ML-r2SCAN predicts that a neutral Ga vacancy in P2Rh3Ga5 in Ibam (Ga-rich) has a formation enthalpy of 1.35 eV.
ML-r2SCAN gives amorphous SiO2/HfO2 with an oxide layer of 75% V and 25% Dy (remark: a learned potential made the glass; this method failed a lab check; the HfO2 is largely crystalline) a ΔVt of -0.215 V.
ML-r2SCAN gives YZrZn2 in P4/mmm a ħω_p of 3.18 eV.
ML-r²SCAN+rVV10 predicts that Pb2SSe in Pm has a mean linear CTE at 300 K of 15.2 ×10⁻⁶ K⁻¹.
ML-r2SCAN predicts that the (011) RbLiP2O6 surface in No. 43 (from the bulk band edges) has an ionization potential (IP) of 7.25 eV.
ML-HSE06 + SOC predicts that In0.375Al0.5Ga0.125P/AlP on GaAs(001) (remark: this method failed a lab check) has a conduction band discontinuity ΔE_c (positive if higher in AlP) of -0.39 eV.
ML-r²SCAN+rVV10 with HSE06 band edges gives the Ti2CCl2/1L-MoS2 junction (remark: this method failed a lab check) an n-type SBH of 0.56 eV.
ML-HSE06 gives interstitial N in SrGe7N10 in Pc (remark: further charges may be stable) a (0/1+) level relative to the valence band maximum of 1.79 eV.
ML-r²SCAN with hybrid band edges predicts that amorphous Ga2Zr2O7 deposited on 4H-SiC (remark: a learned potential made the glass; this method failed a lab check) has a conduction band offset (CBO, Ga2Zr2O7 minus 4H-SiC) of 0.22 eV.
ML-r2SCAN predicts that a film of La3Sr on amorphous SiO2 (remark: a learned potential made the glass) has a W_sep (unrelaxed) of 3.02 J m⁻².
ML-r²SCAN+rVV10 with HSE06 band edges predicts that monolayer MoS2 on VS2 (remark: this method failed a lab check) has an n-type SBH of 1.34 eV.
ML-r²SCAN with hybrid band edges gives amorphous Ti0.9B0.1O1.95 deposited on GaP (remark: a learned potential made the glass; this method failed a lab check) a conduction band offset (CBO, Ti0.9B0.1O1.95 minus GaP) of 0.13 eV.
ML-r²SCAN+rVV10 gives Y2Ta3TiSe2S9 in No. 160 a formation energy of -1.49 eV per atom.
ML-G0W0 with spin-orbit coupling predicts that Ba3CeThZrN6 in No. 10 has a predicted band gap E_g of 1.13 eV.
ML-HSE06 + SOC predicts that the In0.5Al0.1875Ga0.3125Sb–Hg0.0625Zn0.8125Mg0.125Te heterointerface on a (001) In0.25Al0.75Sb substrate (remark: this method failed a lab check) has a valence band discontinuity ΔE_v (positive if higher in In0.5Al0.1875Ga0.3125Sb) of 0.64 eV.
ML-r2SCAN gives Sr2In2Sn3SeI12 in Cmcm a predicted band gap E_g of 1.54 eV.
ML-r2SCAN predicts that CdBaSi3 in No. 63 has a G of 30.7 GPa.
ML-r2SCAN predicts that amorphous Fe45Co25B23C7 (remark: a learned potential made the glass) has an energy of formation of 0.06 eV per atom.
an ML model of a dielectric-dependent hybrid + SOC gives the SrZrO3–YInO3 heterointerface on a (001) Sr0.5Pb0.5HfO3 substrate (remark: this method failed a lab check) a valence band discontinuity ΔE_v (positive if higher in SrZrO3) of -0.68 eV.
ML-HSE06+D3 predicts that GeInS3Cl in No. 147 has a predicted band gap E_g of 3.19 eV.
ML-r2SCAN predicts that Cs3NaCr2O8 in No. 164 has an electronic part of the relative permittivity at the r²SCAN level of 2.83.
ML-r²SCAN+rVV10 with HSE06 band edges gives O on W's site in W2O3S in P3m1 (remark: further charges may be stable) a (1-/0) level relative to the valence band maximum of 1.07 eV.
ML-r2SCAN gives a ZrNi contact on Si(110) an interfacial energy of -0.32 J m⁻².
ML-r²SCAN+rVV10 predicts that the PbF2(111)/Ti(0001) interface (remark: this method failed a lab check) has an ideal work of separation of 2.86 J m⁻².
ML-r2SCAN predicts that a film of crystalline Re3Cr on amorphous Al2O3 (remark: a learned potential made the glass; this method failed a lab check) has an EWF of 4.60 eV.
ML-r²SCAN+rVV10 predicts that non-crystalline Al2O3-HfO2-BaO (molar ratio 69.5:20.3:10.2) (remark: a learned potential made the glass) has an E-modulus of 140 GPa.
ML-r2SCAN predicts that Zr3Ti13Nb3N16 in No. 189 has a K_0 of 271 GPa.
ML-r²SCAN+D3 gives non-crystalline Se71Ge23Al6 (remark: a learned potential made the glass) a ΔE_f of -0.22 eV per atom.
ML-r²SCAN with HSE06 band edges gives a TiPt8 contact on AlGaAs2(110) (remark: this method failed a lab check) an n-type SBH of 0.89 eV.
ML-r²SCAN+rVV10 gives Ni(001) on CdF2(111) (fluorite structure) (remark: this method failed a lab check) an ideal work of separation of 1.08 J m⁻².
ML-r2SCAN gives one barium and one lanthanum atom with their lattice sites swapped in BaLaO2 in No. 164 (charge: 0) a close anti-site pair energy of 0.46 eV.
ML-r²SCAN, quasi-harmonic to first order predicts that Y4ZrRh5 in No. 123 has a mean linear thermal expansion coefficient at 300 K from r2SCAN of 9.8 ×10⁻⁶ K⁻¹.